# ML estimates for possibly hypothetical materials

Formula & Space group & Functional & Remark & Estimated band gap [eV] \\
\hline
IrTe3 & P21/c, monoclinic & ML-HSE06 with spin-orbit coupling & - & 0.04 \\
InSi3Te & P3m1, trigonal & ML-HSE06 & - & 0.46 \\
AlF6RbSr & Imma, orthorhombic & ML-HSE06 & - & 8.90 \\
Cr2CuGaGeYb & R-3m, rhombohedral & ML-HSE06 & - & 0.00 \\
Bi2MnO6 & P42/mnm, tetragonal & ML-HSE06 & - & 0.00 \\
Sc3Ni8Zn & R3m & ML-HSE06 & - & 0.00 \\
Y2GaAlO6 & P21/c & ML-HSE06 & - & 6.78 \\
CoRb2S4V & Fddd, orthorhombic & ML-HSE06 & - & 1.67 \\
Ti3Ge2 & R-3m & ML-HSE06 & - & 0.00 \\
Ca3Eu3MnGaO12 & C2 & ML-HSE06 & - & 0.92 \\
Br48Ni2Zr25 & R3m, rhombohedral & ML-HSE06 & - & 0.86 \\
AuRu(SO4)2 & C2/m & ML-HSE06 & - & 2.15 \\
Au2Ga & C2/m, monoclinic & ML-HSE06 & - & 0.00 \\
S4Si & Pmma, orthorhombic & ML-HSE06 & - & 2.46 \\
Mg4N4Ti & P2/c, monoclinic & ML-HSE06 & - & 2.93 \\
Co2Sb3Rh3Se6S6 & P-1 & ML-HSE06 & - & 0.76 \\
Ba15O48SnTi12Zr4 & Cm, monoclinic & ML-HSEsol & - & 2.89 \\
GeO5Sb2 & Cmc21, orthorhombic & ML-HSE06 & - & 3.82 \\
Dy6O13Sr2Ti & Cm, monoclinic & ML-HSE06 & 4f levels left out & 4.96 \\
Al4FeSe8Zn & C2, monoclinic & ML-HSE06 & - & 2.62 \\
C2H9CoNO7P2 & P-1, triclinic & ML-HSE06 & - & 5.04 \\
Ge9Te3Se4S2 & C2/m & ML-HSE06 & - & 0.42 \\
CrNiSe4 & P2/m, monoclinic & ML-HSE06 & - & 0.00 \\
CoCuO3SSr2 & P4/nmm, tetragonal & ML-HSE06 & - & 1.62 \\